Properties predicted by machine learning for materials that may not exist:

We ran ML-r2SCAN + SOC on monoclinic C<sub>7</sub>H<sub>11</sub>NO<sub>3</sub>S (space group Cc) and found that its conduction band spin-splitting energy is 0 meV.
When triclinic C<sub>12</sub>H<sub>8</sub>Ag<sub>3</sub>N<sub>3</sub>O<sub>7</sub> (space group P-1) is calculated with ML-r2SCAN + SOC, the conduction band spin-splitting energy is 0 meV.
When Cs2NaLuAs2 (space group Ibam) is calculated with ML-r2SCAN + SOC, the conduction band spin-splitting energy is 0 meV.
We ran ML-r2SCAN + SOC on trigonal Na<sub>4</sub>Se<sub>3</sub>S (space group P3m1) and found that its conduction band spin-splitting energy is 0 meV.
When orthorhombic magnesium zinc fluoride (Mg<sub>7</sub>Zn<sub>3</sub>F<sub>20</sub>) (space group Pmn2<sub>1</sub>) is calculated with ML-r2SCAN + SOC, the conduction band spin-splitting energy is 0 meV.
When Sr2ErPO6 (space group C2/m) is calculated with ML-r2SCAN + SOC, the conduction band spin-splitting energy is 0 meV.
When hexagonal InTe<sub>2</sub>PSeO<sub>7</sub> (space group P6<sub>3</sub>/m) is calculated with ML-r2SCAN + SOC, the conduction band spin-splitting energy is 0 meV.
When monoclinic sodium thallium protactinium telluride (NaTl<sub>2</sub>PaTe<sub>4</sub>) (space group P2/m) is calculated with ML-r2SCAN + SOC, the conduction band spin-splitting energy is 0 meV.
We ran ML-r2SCAN + SOC on monoclinic Sc<sub>12</sub>CdCu<sub>2</sub>Te<sub>11</sub>Se<sub>2</sub>S<sub>4</sub> (space group C2) and found that its conduction band spin-splitting energy is 0 meV.
We ran ML-r2SCAN + SOC on B18H6F2S2O2 (space group P21/c) and found that its conduction band spin-splitting energy is 0 meV.
When orthorhombic KH<sub>2</sub>SbO<sub>4</sub> (space group Pna2<sub>1</sub>) is calculated with ML-r2SCAN + SOC, the conduction band spin-splitting energy is 0 meV.
When monoclinic Si<sub>14</sub>H<sub>12</sub>Br<sub>2</sub>N<sub>2</sub>Pb (space group C2/c) is calculated with ML-r2SCAN + SOC, the conduction band spin-splitting energy is 0 meV.